Estimates, from a fitted model

For each compound: ML-estimated c lattice parameter [Å]; ML-estimated Debye temperature [K]; ML-estimated formation enthalpy [eV/atom]; ML-estimated highest phonon frequency ω_max [cm⁻¹]
CeBSb (P6₃/mmc): 10.14 274 -0.83 610
Ce₃ZrIn₅ (P6₃/mcm): 6.27 204 -0.58 180
BaMg2As2 (P-3m1): 7.42 317 -1.09 270
HoOAs₂ (P4/nmm): 9.92 262 -1.82 480
Mo₂TiRuC₁.₅N₀.₅ (P6₃/mmc): 10.06 531 -0.47 680
Mn₅Al₃ (I4/mcm): 7.57 505 -0.24 380
Lu₂Tl₈Co (P4/mmm): 9.55 138 -0.14 150
Nd₆Ba(GeSe₇)₂ (P6₃): 7.23 228 -1.73 260
H6Br3N2F3 (R3c): 9.12 178 -0.67 2800
Cs₂NaMnF₆ (I4/mmm): 11.09 269 -3.02 540
Cs₃HgCl₅ (I4/mcm): 14.70 105 -1.81 260
Yb₀.₂₅Eu₀.₇₅AgBi (P6₃mc): 8.67 160 -0.65 150
As₂Pd₃S₈ (P3̄m1): 6.75 186 -0.27 480
K₃ZnCl₅ (I4/mcm): 14.30 209 -2.05 290
K₂SrV₂O₇ (I4/mmm): 10.12 318 -2.62 950
FeGaMnO₄ (R3̄m): 12.94 524 -2.03 660
Cs₆CdS₄ (P6₃mc): 9.54 131 -1.25 240
trigonal erbium trihydride: 6.26 421 -0.62 1500
Nd3NiAlS7 (P63): 5.70 300 -1.86 460
Nd₃MnGaS₇ (P6₃): 5.89 285 -1.85 400
LuZnPO (R-3m): 28.57 356 -2.05 490
NaFe₁.₃₆Mo₀.₃₄As₂ (I4/mmm): 12.05 234 -0.35 320
CsNiP₃O₉ (R3): 13.11 358 -2.33 1300
Gd₃Mn₂O₆ (I4/mmm): 11.48 378 -3.15 580
ErV₆Bi₆ (P6/mmm): 6.68 226 -0.18 250
CoBi (P6₃/mmc): 5.47 250 0.10 230
GdCu₄Br₈ (I4/mmm): 12.17 143 -1.00 240
GdFeRh (P6₃mc): 5.72 241 -0.46 240
CuAu₂F₈ (P4/mcc): 11.59 194 -1.25 630
CaGaF6 (R-3m): 13.61 321 -3.26 620
AgRbS (P4/nmm): 7.35 193 -0.78 220
YbGe (P4/mmm): 5.04 236 -0.80 190